Surrogate-model predictions for materials that may not exist:

formula, space group, system, theory, remark, result
a-SiO₂ covered by crystalline Pt₃W, -, -, ML-r2SCAN meta-GGA, a learned potential made the glass; this method failed a lab check, effective work function 5.02 eV
TiNi₃, "Pmmn, orthorhombic", -, ML-r2SCAN meta-GGA, -, phonon-limited resistivity at 300 K 22.4 μΩ cm
a-Nb₀.₄₈Ba₀.₄₅Ti₀.₀₇O₁.₇₉, -, -, ML-r²SCAN+rVV10, a learned potential made the glass, Young's modulus 50.2 GPa
ZnCr₂TiO₆, "R3, rhombohedral", 300 K, ML-r²SCAN+U, -, isotopically pure lattice thermal conductivity 10.2 W/(m K)
Cs2Nd2(SeO3)(GeO3)I4, Pm, temperature: 300, ML-r2SCAN meta-GGA, -, mean lattice thermal conductivity with one isotope of each element at 300 K by the Boltzmann equation in r2SCAN 0.43 W/(m K)
Fe15SnGe4, Cmmm, -, ML-r2SCAN meta-GGA, -, phonon-limited resistivity at 300 K 28.5 μΩ cm
amorphous Ta69Bi17Nb14 oxide, -, -, ML-r²SCAN+rVV10, a learned potential made the glass, Young's modulus 80 GPa
"aluminum(111)/Ta₂Ni(211) interface, coincidence cell 2", -, -, ML-r²SCAN+rVV10, this method failed a lab check, work of separation 4.12 J/m²
a-Ge₇P₄₀Sb₇Te₄₆, -, -, ML-r2SCAN meta-GGA, a learned potential made the glass, static dielectric constant 28.4
chromium(100)/MoPtSi(110) (F4̄3m) interface, -, -, ML-r²SCAN+rVV10 with HSE06 band edges, this method failed a lab check, electron barrier 0.68 eV
Ca₄Sn₂Ge₃, "P4₃2₁2, tetragonal", 300 K, ML-r2SCAN meta-GGA, -, isotopically pure lattice thermal conductivity 1.18 W/(m K)
Tl33Bi31O, Pm, (001) surface, ML-r²SCAN+rVV10, -, surface energy 0.33 J/m²
a-Si₀.₆₅K₀.₁₅Na₀.₁Y₀.₁O₁.₅₇₅, -, -, ML-r²SCAN+rVV10, a learned potential made the glass, density 2.58 g/cm³
ZrSnSe3, R-3, -, ML-r2SCAN meta-GGA, -, electronic permittivity by r2SCAN 13.3
amorphous Mg66Si23Ti6Al5 oxide, -, -, an ML model of a learned potential, -, density 2.89 g/cm³
MnMg₅Ni₆, "Cmmm, orthorhombic", -, ML-r2SCAN meta-GGA, -, bulk modulus 108 GPa
Sc₄Fe₆Si₆Rh₃, "P3̄m1, trigonal", -, ML-r2SCAN meta-GGA, -, estimated band gap 0.00 eV
bcc tungsten(100)/lithium sulfide (111) interface, -, -, ML-r²SCAN+rVV10 with HSE06 band edges, this method failed a lab check, electron barrier 0.66 eV
NaCa₂InTe₄, "I4̄2m, tetragonal", -, ML-r²SCAN+rVV10, -, shear modulus 6.3 GPa
TaNi₃/cadmium telluride (001), -, -, ML-r2SCAN meta-GGA, -, interface energy 1.20 J/m²
a-In₀.₈₈Te₀.₁₂O₁.₅₆, -, -, ML-r²SCAN+rVV10, a learned potential made the glass, Young's modulus 98 GPa
Sc₂TeH₂Se, "Cm, monoclinic", -, ML-r2SCAN meta-GGA, -, electron effective mass 0.79 electron masses
amorphous Ta0.6Pr0.4O2.1 on InGaAs2, -, -, ML-r²SCAN with hybrid band edges, a learned potential made the glass; this method failed a lab check; 4f levels left out, electron barrier 2.53 eV
SrTiAsN, "P4/nmm, tetragonal", "neutral N vacancy (V_N), μ_N at the N-rich limit", ML-r2SCAN meta-GGA, -, formation energy 3.56 eV